Formula; Space group; Method; Drude plasma frequency [eV]
Mg8InGa5; #82; ML-r2SCAN; 4.62